Machine-learning estimates, not calculations

| Crystal | Functional | Remark | Work of separation [J/m²] |
|---|---|---|---|
| Fdd2 Y3Ge5(001) on P42/mnm V8N(100) | ML-r²SCAN+rVV10 | - | 3.6 |
| rhombohedral double perovskite Ba2BiSbO6(10-14) covered by rhombohedral PdCoO2(01-12) | ML-r²SCAN+rVV10 | this method failed a lab check: work of separation | 1.2 |
| R-3m Y2C(0001) on Pm-3m HoTl(111) | ML-r²SCAN+rVV10 | - | 2 |
| I4/mmm MoSi2(110) on I4/mmm Y2BiO2(101) | ML-r²SCAN+rVV10 | - | 1.3 |
| orthorhombic dinickel silicide (001) covered by orthorhombic V6Si5(010) | ML-r²SCAN+rVV10 | - | 4.5 |
| tetragonal niobium phosphide (101) covered by body-centered cubic molybdenum(100) | ML-r²SCAN+rVV10 | - | 4.8 |
| cubic zinc telluride (100) covered by A15 trichromium silicide (100) | ML-r²SCAN+rVV10 | this method failed a lab check: work of separation | 2 |
| trigonal tellurium(10-10) covered by orthorhombic platinum silicide (100) | ML-r²SCAN+rVV10 | this method failed a lab check: work of separation | 1.5 |
| trigonal CaCd2P2(0001) covered by hcp erbium(0001) | ML-r²SCAN+rVV10 | this method failed a lab check: work of separation | 2 |
| trigonal beryllium fluoride (10-11) covered by monoclinic Nb2Se(001) | ML-r²SCAN+rVV10 | this method failed a lab check: work of separation | 0.6 |
| monoclinic yttrium niobate (22-1) covered by orthorhombic silver thioarsenate (010) | ML-r²SCAN+rVV10 | - | 0.7 |
| FeB-type titanium monoboride (001) covered by ε-Ni3N(11-21) | ML-r²SCAN+rVV10 | - | 5.1 |